Formula	Space group	Theory	Remark	Top optical phonon [cm⁻¹]
monoclinic TlPaOBr4	C2/m, no. 12	ML-r2SCAN+rVV10	without LO-TO splitting	511
monoclinic BaBiF7	P2_1/m, no. 11	ML-r2SCAN meta-GGA	without LO-TO splitting	557